- (100)-oriented Ca6MgSc6O16 surface (No. 126): ML-DFT (r2SCAN) E_vac − E_VBM 5.05 eV
- (10-12)-oriented RbKZrF6 surface (No. 163): ML-DFT (r2SCAN) E_vac − E_VBM 8.57 eV